Calculated results with some random noise added

With approximate HSE06, we obtain for a Cl atom occupying an O site in monoclinic ZrO2 (remark: the host may rearrange around Cl_O(+3)) a transition level above valence band (+3/+1) of 0.45 eV. With approximate HSE06, we obtain for a single Li interstitial paired with Ti at a site normally held by Hf at nearest-neighbour distance in monoclinic HfO2 a binding energy of the +1 complex of 0.35 eV. With approximate HSE06, we obtain for Hf on Al's site next to a vacancy of Al in theta-Al2O3 [C2/m] (remark: at or just beyond a band edge in HSE06) a transition level above valence band (-2/-3) of 6.43 eV. With approximate HSE06, we obtain for Hf on the Ga site paired with interstitial O in β-Ga2O3 [C2/m] a reaction energy gain for Hf_Ga(+1) + O_i(+1) → Hf_Ga–O_i(+2) of -0.22 eV. Calculations on substitutional Ti on the Si sublattice paired with a missing Si atom in 4H-SiC [P63mc] with approximate HSE06 (remark: Ti_Si–v_Si(-1) can rearrange into a lower defect; Ti_Si–v_Si can rearrange into a lower defect; v_Si can rearrange into a lower defect) yield a binding energy (positive if they attract) (Fermi level at mid-gap) of -0.18 eV. Calculations on Sr on Hf's site next to W on Hf's site in HfZrO4 [Pc] (an ordered alloy) with approximate HSE06 (remark: the host may rearrange around Sr_Hf–W_Hf(+3); the host may rearrange around Sr_Hf–W_Hf(+2)) yield a +3/+2 level, VBM-referenced of 0.77 eV. With approximate HSE06, we obtain for B on Si's site next to Ge on Si's site in α-quartz SiO2 a ε(+1/0) above the valence band maximum of 0.65 eV. Calculations on one Pt atom in place of a host Si atom paired with Sb occupying one Si site at nearest-neighbour distance in silicon with approximate HSE06 yield a binding energy with pair and constituents neutral of 0.86 eV. With approximate HSE06, we obtain for N on the O site in quartz-type GeO2 a ε(+1/0) − E_V of 0.95 eV. Calculations on one Zn atom in place of a host In atom next to the Al-on-In substitution in bixbyite In2O3 with approximate HSE06 (remark: the host may rearrange around Al_In–Zn_In(+1)) yield a thermodynamic +1/0 level above the valence band of 0.74 eV.